Estimated by a model fitted to DFT

P-3m1 BaMg2P2(10-11) on Fm-3m CaSe(100)
functional: ML-estimated r2SCAN+rVV10
work of separation per unit area: 0.8 J/m^2

PtGe2 (101) (Pnnm)/Ta5B6 (010) (Cmmm)
functional: ML-estimated r2SCAN+rVV10
work of separation per unit area: 3.5 J/m^2